Li2BeO2 in P21/c, at 300 K by ML-r2SCAN meta-GGA -> isotopically pure lattice thermal conductivity 8.5 W/(m K)